TlAlO2 (R-3m)
functional: ML-HSE06 hybrid DFT
net spin moment: 0.000 μ_B/atom

cubic sodium beryllium cobalt selenide NaBeCo₄Se₈ (#216)
functional: ML-r2SCAN meta-GGA
ν: 0.367